{"compound": "amorphous Ge39Sn9S52", "method": "ML-r²SCAN+rVV10", "remark": "a learned potential made the glass", "energy of formation ΔE_f [eV per atom]": -0.2}
{"compound": "hexagonal MnCo₂Al₂B (0001) surface", "space_group": "P6₃/mmc", "method": "ML-r2SCAN", "surface energy per unit area [J m-2]": 1.9}
{"compound": "InₓGa₁₋ₓAs (x = 0.625)/Al₀.₂₅Ga₀.₇₅As₀.₇₅Sb₀.₂₅ interface, (001) orientation, at the in-plane lattice constant of GaSb", "method": "ML-HSE06+SOC", "remark": "this method failed a lab check", "ΔE_c (Al₀.₂₅Ga₀.₇₅As₀.₇₅Sb₀.₂₅ relative to In₀.₆₂₅Ga₀.₃₇₅As) [eV]": 0.5}
{"compound": "Pt₃Te₄ on top of InP(100)", "method": "ML-r²SCAN with HSE06 band edges", "remark": "this method failed a lab check", "n-type Schottky barrier height [eV]": 0.6}
{"compound": "amorphous SiAsSbSe (atomic ratio Si:As:Sb:Se = 10:16:30:44)", "method": "ML-r²SCAN+rVV10", "remark": "a learned potential made the glass", "energy of formation ΔE_f [eV per atom]": -0.1}
{"compound": "bcc Cr(110) contact to orthorhombic Ca₂Ge(001)", "method": "ML-r²SCAN+rVV10 with HSE06 band edges", "remark": "this method failed a lab check", "n-type Schottky barrier height [eV]": 0.5}
{"compound": "Ni2Pd2Au", "space_group": "P-3", "method": "ML-r2SCAN", "predicted energy gap [eV]": 0.0}
{"compound": "ZrW₂ on top of GaSb(100)", "method": "ML-r2SCAN", "interfacial energy σ [J m-2]": 0.5}
{"compound": "monoclinic Os₈In₂Sb", "space_group": "C2/m", "method": "ML-r2SCAN", "bulk modulus B [GPa]": 227}
{"compound": "I4/mcm Ba3TiS5(001) on Cmce LaOS(201)", "method": "ML-r²SCAN+rVV10", "remark": "this method failed a lab check", "work of separation [J m-2]": 0.9}
{"compound": "NiPAsO6", "space_group": "P-31c", "method": "ML-r²SCAN+U", "predicted energy gap [eV]": 4.0}
{"compound": "zircon-type HfSiO₄", "system": "Ni interstitial defect (Niᵢ)", "method": "an ML model of the study of a defect (r²SCAN, against HSE06's band edges)", "remark": "further charges may be stable", "defect formation enthalpy at mid-gap E_F under the growth conditions most favourable to the defect [eV]": 3.7}